Compound	Symmetry	Functional	Result
Ba4Sb2O	I4/mmm	ML-HSE	electronic part of the relative permittivity (ε$_{el}$) 7.7
monoclinic ordered HgAs$_{1.5}$P$_{0.5}$	P2$_1$	ML-r²SCAN	r2SCAN electronic dielectric constant 15
BaLa2MnSe5	I4/mcm	ML-HSE	electronic part of the relative permittivity (ε$_{el}$) 7.0
orthorhombic BaLi$_2$MnCdGeS$_6$	Pmn2$_1$	ML-r²SCAN	electronic part of the relative permittivity (ε$_{el}$) 4.9
cubic Y$_6$Ti$_{17}$O$_{43}$	F$\bar{4}$3m	ML-r²SCAN	electronic part of the relative permittivity (ε$_{el}$) 5.5
triclinic ordered CaZr$_{0.2}$Hf$_{0.8}$S$_3$	P$\bar{1}$	ML-r²SCAN	electronic part of the relative permittivity (ε$_{el}$) 6.7
orthorhombic Li$_2$BeSe$_2$	Ibam	ML-r²SCAN	r2SCAN electronic dielectric constant 4.7
trigonal Cs$_{14}$HoAgSe$_{23}$	P$\bar{3}$1c	ML-r²SCAN	r2SCAN electronic dielectric constant 4.5
PbIn6Cl8	R-3	ML-r²SCAN	r2SCAN electronic dielectric constant 4.8
Cu2FeGeS4	Pmn21	ML-r2SCAN and HSE06	electronic part of the relative permittivity (ε$_{el}$) 7.3
triclinic KNaBRhO$_4$	P$\bar{1}$	ML-r²SCAN	r2SCAN electronic dielectric constant 4.0
orthorhombic RbMgAlSe$_3$	Pnma	ML-HSEsol	electronic part of the relative permittivity (ε$_{el}$) 4.1
rhombohedral Ag$_2$HfTeO$_6$	R3	ML-r²SCAN	electronic part of the relative permittivity (ε$_{el}$) 4.4
rock-salt LiF	-	ML-r²SCAN	electronic part of the relative permittivity (ε$_{el}$) 2.0
Nb9VO25	I-4	ML-HSE	electronic part of the relative permittivity (ε$_{el}$) 4.9
Bi2(TeO3)3	P21/c	ML-r²SCAN	r2SCAN electronic dielectric constant 4.7